Predictions of a model fitted to DFT for real and hypothetical materials (not first-principles results).

With ML-r2SCAN meta-GGA, we obtain for TaMn2AlCoOs2Ru [Cmcm, #63] a bulk modulus B_0 of 235 GPa.

Calculations on Zr2O(AsO4)2 [Cmce, #64] with ML-r2SCAN meta-GGA yield a bulk modulus B_0 of 136 GPa.

Calculations on K4Na2LiAsP18 [P1] with ML-r2SCAN meta-GGA yield a bulk modulus B_0 of 14.9 GPa.

With ML-r2SCAN meta-GGA, we obtain for zirconium boride [I41/amd, #141] a bulk modulus B_0 of 244 GPa.

Calculations on Er5Ti4Fe [P4/mmm, #123] with ML-r2SCAN meta-GGA yield a bulk modulus B_0 of 60 GPa.

Calculations on YMg3Ni [Cmcm, #63] with ML-r2SCAN meta-GGA yield a bulk modulus B_0 of 52 GPa.

With ML-r2SCAN+rVV10, we obtain for Sr12H8NaCl6O7 [P213, #198] a bulk modulus B_0 of 42.0 GPa.

Calculations on Ca3MnNb2O9 [P21/c, #14] with ML-r2SCAN+U yield a bulk modulus B_0 of 149 GPa.

With ML-r2SCAN meta-GGA, we obtain for AgTiSb [I4/mmm] a bulk modulus B_0 of 91 GPa.

With ML-r2SCAN meta-GGA, we obtain for RbEr2CuSe4 [Cmcm, #63] a bulk modulus B_0 of 51.6 GPa.

With ML-r2SCAN+rVV10, we obtain for SrCa5O6 [C2/m] a bulk modulus B_0 of 116 GPa.

Calculations on Ni8Te4Ir5Pd15 [R3, #146] with ML-r2SCAN meta-GGA yield a bulk modulus B_0 of 173 GPa.

Calculations on DyCu2In [Fm-3m] with ML-r2SCAN meta-GGA yield a bulk modulus B_0 of 96 GPa.

With ML-r2SCAN+rVV10, we obtain for Sr2PtZn [R3m, #160] a bulk modulus B_0 of 28.3 GPa.

With ML-r2SCAN meta-GGA, we obtain for Ba4Sr6Ga35Cu5 [P-4m2, #115] a bulk modulus B_0 of 57 GPa.

Calculations on AlGa6W2 [P-3m1, #164] with ML-r2SCAN meta-GGA yield a bulk modulus B_0 of 129 GPa.

Calculations on ScGaGe3 [Pbca, #61] with ML-DFT (PBEsol) yield a bulk modulus B_0 of 80 GPa.

Calculations on Ta2B12MoC [Fm-3m, #225] with ML-r2SCAN meta-GGA yield a bulk modulus B_0 of 287 GPa.

With ML-r2SCAN meta-GGA, we obtain for Lu4Zr3O12 [C2, #5] a bulk modulus B_0 of 177 GPa.

Calculations on Y4Mg3Pt2 [P2/m] with ML-r2SCAN meta-GGA yield a bulk modulus B_0 of 57 GPa.

Calculations on La2Ni2Si [Immm] with ML-r2SCAN+rVV10 yield a bulk modulus B_0 of 85 GPa.

Calculations on ScCa4Pd5 [P4/mmm, #123] with ML-r2SCAN meta-GGA yield a bulk modulus B_0 of 68 GPa.

Calculations on ScFe4Ni2Pt3 [I4/mmm] with ML-r2SCAN meta-GGA yield a bulk modulus B_0 of 182 GPa.

Calculations on Y3FeGa3In2 [P-62m, #189] with ML-r2SCAN meta-GGA yield a bulk modulus B_0 of 74 GPa.